BaCoO2 (space group P3121)
functional: ML-r2SCAN meta-GGA
shear modulus of elasticity: 30.5 GPa

CsKSiO3 (space group Cmcm)
functional: ML-r2SCAN meta-GGA
shear modulus of elasticity: 19.4 GPa

Ni5Sb4 (space group P63/mcm)
functional: ML-r2SCAN meta-GGA
shear modulus of elasticity: 48.9 GPa

KTaF4 (space group C2/c)
functional: ML-r2SCAN+U
shear modulus of elasticity: 17.4 GPa